Estimated by a model fitted to DFT

Calculations on tellurium-vacancy-assisted migration of tellurium-site fluorine in zinc-blende ZnTe (+3 charge state) with ML-DFT-r2SCAN yield a migration barrier of 1.42 eV.